formula, symmetry, theory, ε(0)
Li4ScF7, P-1, ML-r²SCAN, 7
BaMoNF5, "P2_1, No. 4", ML-HSE06, 8
KLiO, Pnma, ML-r²SCAN, 9
SrSc2Ga2O7, "I4/mmm, No. 139", ML-r2SCAN and HSE06, 35
RaTi2O5, "P2_1, No. 4", ML-r²SCAN, 29
C9H18N2O2, P-1, ML-r2SCAN and r2SCAN+rVV10, 3.6
BaCa3Si2O8, "P6_3/m, No. 176", ML-r2SCAN+U, 13
Bi2TeS2, "I4_1md, No. 109", ML-r2SCAN and r2SCAN+rVV10, 78